Surrogate-model predictions

Y on the Hf sublattice immediately neighbouring Na at a site normally held by Hf in HfO2 (space group Pca21) was studied in ML-predicted HSE06, where its binding energy of the neutral pair equals 0.77 eV.
Within estimated HSE06, the P_O substitutional defect in the first coordination shell of Ba at a site normally held by In in bixbyite In2O3 is found to have a binding energy at E_F = mid-gap of 2.7 eV.
Within ML-predicted HSE06, germanium in place of one carbon atom paired with interstitial oxygen in 4H-SiC (space group P63mc) is found to have a binding energy associated with Ge_C(0) + O_i(0) → Ge_C–O_i(0) of 0.02 eV.
La on Zr's site next to interstitial N in monoclinic ZrO2 was studied in ML-HSE06, where its complex binding energy, La_Zr(+1) + N_i(+3) → La_Zr–N_i(+4) equals 0.69 eV.
Ge on Si's site next to vanadium (V, which isn't a vacancy) on Si's site in diamond cubic Si (space group Fd-3m) was studied in ML-HSE06 hybrid DFT, where its association energy (positive = bound) for Ge(Si)[0] + vanadium(Si)[0] ⇌ (Ge(Si)–vanadium(Si))[0] equals 0.1 eV.